Estimates for ideal, clean interfaces

LaRu₂(111) deposited on Ti₂C(111) / surrogate r²SCAN+rVV10 / work of separation 3.27 J/m²
I4/m Nb21S8(100) on Fm-3m YN(100) / surrogate r²SCAN+rVV10 (remark: this method failed a lab check: work of separation) / work of separation 2.07 J/m²
Pm-3m VRh3(111) on Fm-3m HgF2(100) / surrogate r²SCAN+rVV10 (remark: this method failed a lab check: work of separation) / work of separation 2.72 J/m²
PtCoO₂(01-12) deposited on LuPd(100) / surrogate r²SCAN+rVV10 / work of separation 3.95 J/m²
Fm-3m Ni(110) on P-6m2 WC(10-10) / surrogate r²SCAN+rVV10 / work of separation 4.36 J/m²
NbRh₃(100) deposited on Sb₂S₃(100) / surrogate r²SCAN+rVV10 (remark: this method failed a lab check: work of separation) / work of separation 2.15 J/m²
Fe(100) deposited on Y₃Ge₅(010) / surrogate r²SCAN+rVV10 / work of separation 3.1 J/m²
Ti₃Al(0001) deposited on Na₃As(10-10) / surrogate r²SCAN+rVV10 (remark: this method failed a lab check: work of separation) / work of separation 1.3 J/m²
MgPd(110) deposited on AgGaSe₂(101) / surrogate r²SCAN+rVV10 (remark: this method failed a lab check: work of separation) / work of separation 1.29 J/m²
hexagonal La(0001) deposited on RbHoSe₂(10-11) / surrogate r²SCAN+rVV10 (remark: this method failed a lab check: work of separation) / work of separation 1.08 J/m²
Hf₃AlN(021) deposited on NbTe₄(100) / surrogate r²SCAN+rVV10 / work of separation 2.01 J/m²
Au(111) on Al-ended V2AlC(0001) (211 MAX structure) / surrogate r²SCAN+rVV10 (remark: this method has passed no lab check, and failed one on pairs that react) / work of separation 3.01 J/m²
As(0001) deposited on CuGaSe₂(110) / surrogate r²SCAN+rVV10 (remark: this method failed a lab check: work of separation) / work of separation 0.26 J/m²
Ru₂B₃(10-11) deposited on AlTi₄N₃(0001) / surrogate r²SCAN+rVV10 / work of separation 5.77 J/m²
Sn(110) deposited on Cr₃C(011) / surrogate r²SCAN+rVV10 / work of separation 2.99 J/m²
HoMg(100) deposited on ZrH₂(112) / surrogate r²SCAN+rVV10 / work of separation 2.28 J/m²
VB(101) (CrB type) covered by Nb(110) / surrogate r²SCAN+rVV10 (remark: this method has passed no lab check, and failed one on pairs that react) / work of separation 4.67 J/m²
SrAs(10-10) deposited on Ag₂SeO₄(011) / surrogate r²SCAN+rVV10 / work of separation 1.73 J/m²
Fm-3m YSb(100) on R-3m Y2C(0001) / surrogate r²SCAN+rVV10 / work of separation 1.7 J/m²
Ti₂O₃(0001) deposited on CdTe(110) / surrogate r²SCAN+rVV10 (remark: this method failed a lab check: work of separation) / work of separation 0.45 J/m²
cubic CdS(110) deposited on HgCdTe₂(100) [zincblende (110)] / surrogate r²SCAN+rVV10 / work of separation 0.3 J/m²
NbIr(110) deposited on CaGa₂As₂(10-14) / surrogate r²SCAN+rVV10 (remark: this method failed a lab check: work of separation) / work of separation 2.28 J/m²
AlN(0001)B deposited on 6H SiC(0001)A / surrogate r²SCAN+rVV10 / work of separation 7.13 J/m²
Pt(111) deposited on Cu(110) / surrogate r²SCAN+rVV10 / work of separation 4.04 J/m²
P63/mmc Sm(0001) on P63/mmc SrCuAs(0001) / surrogate r²SCAN+rVV10 (remark: this method failed a lab check: work of separation) / work of separation 0.98 J/m²
P42/mmc PtS(101) on R-3m RbDyO2(10-11) / surrogate r²SCAN+rVV10 / work of separation 0.86 J/m²
tetragonal BaTiO₃(100) deposited on AgBr(100) / surrogate r²SCAN+rVV10 / work of separation 0.95 J/m²
P-3m1 PtS2(0001) on I-42d ZnSnSb2(101) / surrogate r²SCAN+rVV10 / work of separation 0.4 J/m²
hexagonal NbN(10-12) deposited on CdBr₂(0001) [4H polytype] / surrogate r²SCAN+rVV10 (remark: this method failed a lab check: work of separation) / work of separation 1.04 J/m²
CsN₃(101) deposited on Li₂AgSb(100) / surrogate r²SCAN+rVV10 / work of separation 0.62 J/m²
Mg(10-10) deposited on TiH₂(101) / surrogate r²SCAN+rVV10 / work of separation 1.66 J/m²
LaNi₂(100) deposited on ScS(100) / surrogate r²SCAN+rVV10 / work of separation 1.77 J/m²